- Sc5Pd4In (P4/mmm): ML-r2SCAN absorption cross section per unit volume of a small sphere in water from 700 to 1350 nm 8.02 μm²/μm³